SrNb₂O₃ [I4/mmm, no. 139] by ML-r2SCAN => rigidity modulus 94 GPa
TiS₂(0001) deposited on La₂O₂Se(0001) by ML-r²SCAN+rVV10 with HSE06 band edges => VBO (film − the substrate) -0.15 eV